ML-DD-RSH-CAM with spin-orbit coupling gives monoclinic Dy2HfCu2SeS5 (C2/m) (remark: 4f levels left out) an estimated energy gap of 1.72 eV.

ML-HSE gives orthorhombic Tl4CaGd10O16(OH)4 (Pnc2) an estimated energy gap of 3.13 eV.

ML-HSE gives triclinic SrLaCuOsO6 (P1) an estimated energy gap of 2.20 eV.

ML-HSE gives orthorhombic SrHo2O4 (Pnma) (remark: 4f levels left out) an estimated energy gap of 5.34 eV.